Surrogate-model predictions

P-62m SrP(10-10) on R-3 CaSnF6(01-12) by surrogate r2SCAN+rVV10 -> work of separation 1.01 J/m²
film of olivine-type BeAl2O4(100) on cubic C(110) by surrogate r2SCAN+rVV10 -> work of separation 1.48 J/m²
film of 1T'-MoTe2(001) on bcc Mo(100) by surrogate r2SCAN+rVV10 -> work of separation 2.17 J/m²
film of rutile IrO2(110) on rock-salt NdS(100) by surrogate r2SCAN+rVV10 -> work of separation 3.11 J/m²
P-31c Ti6O(10-10) on Fm-3m YH2(110) by surrogate r2SCAN+rVV10 -> work of separation 2.65 J/m²
film of cubic LuRh2(110) on rhombohedral LaCuO3(11-20) by surrogate r2SCAN+rVV10 -> work of separation 4.53 J/m²
film of hexagonal SrCuAs(0001) on hexagonal CdS(11-20) by surrogate r2SCAN+rVV10 -> work of separation 1.39 J/m²
film of hexagonal Tb(10-10) on cubic TiIr3(100) by surrogate r2SCAN+rVV10 -> work of separation 4.72 J/m²
Fm-3m Yb(100) on P4/mmm MnAl(001) by surrogate r2SCAN+rVV10 -> work of separation 2.32 J/m²
film of bcc Nb(110) on orthorhombic BaCl2(001) by surrogate r2SCAN+rVV10 (remark: this method failed a lab check: work of separation) -> work of separation 0.7 J/m²
film of cubic RbAu(110) on orthorhombic LaInO3(110) by surrogate r2SCAN+rVV10 -> work of separation 0.91 J/m²
film of tetragonal Pt3Ge(101) on hexagonal TiSe(10-10) by surrogate r2SCAN+rVV10 -> work of separation 2 J/m²
Fm-3m Ac(100) on F-43m SiGe(110) by surrogate r2SCAN+rVV10 (remark: this method failed a lab check: work of separation) -> work of separation 2.35 J/m²
C2/m CuAl(001) on I4/mmm Sr2ZnN2(001) by surrogate r2SCAN+rVV10 (remark: this method failed a lab check: work of separation) -> work of separation 1.64 J/m²
film of orthorhombic Nb2C(011) on CsCl-type NdCd(110) by surrogate r2SCAN+rVV10 -> work of separation 2.46 J/m²
film of orthorhombic HfGeTe4(010) on cubic GaP(100) by surrogate r2SCAN+rVV10 -> work of separation 0.3 J/m²